Estimates for ideal, clean interfaces

a film of distrontium silicide (001) on lithium chloride (100) was studied in estimated r2SCAN+rVV10, where its work per unit area to separate the interface into two free surfaces equals 0.4 J/m2.

a film of palladium silicide (0001) on lanthanum tristannide (111) was studied in estimated r2SCAN+rVV10, where its work per unit area to separate the interface into two free surfaces equals 2.31 J/m2.

Within estimated r2SCAN+rVV10, a film of RbNdS₂(101̄4) on ErNiSb(110) is found to have a work per unit area to separate the interface into two free surfaces of 0.77 J/m2.

a film of diyttrium carbide (0001) on CaGe₂O₅(100) was studied in estimated r2SCAN+rVV10 (remark: this method failed a lab check: work of separation), where its work per unit area to separate the interface into two free surfaces equals 3.23 J/m2.

a film of Ca₄As₂O(001) on gallium antimonide (110) was studied in estimated r2SCAN+rVV10, where its work per unit area to separate the interface into two free surfaces equals 0.46 J/m2.

a film of Nb₃B₄(001) on strontium telluride (100) was studied in estimated r2SCAN+rVV10 (remark: this method failed a lab check: work of separation), where its work per unit area to separate the interface into two free surfaces equals 1.18 J/m2.

Within estimated r2SCAN+rVV10, a film of rhombohedral gallium oxide (011̄2) on magnesium dititanate (110) is found to have a work per unit area to separate the interface into two free surfaces of 1.28 J/m2.

I4/mmm Gd2BiO2(001) on Im-3m Li(110) was studied in estimated r2SCAN+rVV10, where its work per unit area to separate the interface into two free surfaces equals 1.76 J/m2.